Rough figures, taken from calculations and perturbed at random

compound, space group, case, functional, remark, result
4H-silicon carbide, P6₃mc, silicon on the carbon site neighboring an interstitial fluorine atom, approximate HSE06, -, (+1/-1) CTL above the VBM 1.22 eV
h-boron nitride, -, substitutional silicon impurity at the boron site neighboring a vacant boron site, approximate HSE06, Si_B–v_B(+1) has rearranged away from the named sites, (+1/0) CTL above the VBM 2.23 eV
monoclinic hafnium oxide, P2₁/c, substitutional fluorine impurity at the oxygen site, approximate HSE06, -, (+1/0) CTL above the VBM 5.64 eV
monoclinic zirconia, -, substitutional gallium impurity at the zirconium site neighboring a substitutional lanthanum impurity at the zirconium site, approximate HSE06, the host may rearrange around Ga_Zr–La_Zr(+1); a lower state of Ga_Zr–La_Zr(+1) may be missing; the host may rearrange around Ga_Zr–La_Zr(0), (+1/0) CTL above the VBM -0.24 eV
cubic scandium oxide, -, substitutional silicon impurity at the scandium site neighboring a substitutional zirconium impurity at the scandium site, approximate HSE06, -, (-1/-2) CTL above the VBM 5.21 eV
magnesium oxide, -, substitutional titanium impurity at the magnesium site neighboring a vacant magnesium site, approximate HSE06, -, (0/-1) CTL above the VBM 4.27 eV
aluminum nitride, -, substitutional hafnium impurity at the aluminum site neighboring a substitutional silicon impurity at the aluminum site, approximate HSE06, -, (+2/+1) CTL above the VBM 4.17 eV
α-tin monoxide, P4/nmm, substitutional indium impurity at the tin site neighboring a vacant tin site, approximate HSE06, -, (-1/-3) CTL above the VBM 0.17 eV
gallium nitride, -, substitutional cadmium impurity at the gallium site neighboring a vacant nitrogen site, approximate HSE06, -, (+2/0) CTL above the VBM 0.28 eV
diamond-cubic Ge, Fd-3m, vacancy of Ge next to interstitial Li, approximate HSE06, the atom fills the vacancy, (0/-1) CTL above the VBM 0.19 eV
monoclinic gallium oxide, -, substitutional carbon impurity at the oxygen site, approximate HSE06, -, (-1/-2) CTL above the VBM 4.23 eV
cubic yttrium oxide, -, substitutional zirconium impurity at the yttrium site neighboring a vacant yttrium site, approximate HSE06, the host may rearrange around Zr_Y–v_Y(+1), (+1/-2) CTL above the VBM 1.6 eV
alpha-alumina, -, substitutional magnesium impurity at the aluminum site neighboring a substitutional zinc impurity at the aluminum site, approximate HSE06, -, (0/-1) CTL above the VBM 0.86 eV
α-quartz SiO2, P3221, C on Si's site next to interstitial Cu, approximate HSE06, the host may rearrange around C_Si–Cu_i(-1); C_Si–Cu_i can rearrange into a lower defect, (0/-1) CTL above the VBM 4.86 eV
β-Si3N4, P63/m, C on Si's site next to Ge on Si's site, approximate HSE06, the host may rearrange around C_Si–Ge_Si(-4); some electrons of C_Si–Ge_Si(-4) may be the host's own; C_Si–Ge_Si(-4) may not be converged, (-2/-4) CTL above the VBM 4.82 eV
CuAu-type InGaAs₂, -, "substitutional beryllium impurity at the gallium site neighboring a substitutional zinc impurity at the gallium site, an ordered alloy", approximate HSE06, at or just beyond a band edge in HSE06, (0/-2) CTL above the VBM -0.11 eV